{"formula": "ScZrCuPt", "sg": "#216", "xc": "ML-r²SCAN", "volume-specific absorption cross-section σ_abs/V of a small sphere in H₂O (400–700 nm) [μm²/μm³]": 23.4}
{"formula": "KV12Sn2Pd5Ru2", "sg": "#200", "xc": "ML-r²SCAN", "volume-specific absorption cross-section σ_abs/V of a small sphere in H₂O (400–700 nm) [μm²/μm³]": 11.8}
{"formula": "Sr2Pd3SnGe4", "sg": "#8", "xc": "ML-r²SCAN", "volume-specific absorption cross-section σ_abs/V of a small sphere in H₂O (400–700 nm) [μm²/μm³]": 21.6}
{"formula": "Sc3NiC4", "sg": "Immm", "xc": "ML-r²SCAN", "volume-specific absorption cross-section σ_abs/V of a small sphere in H₂O (400–700 nm) [μm²/μm³]": 17.9}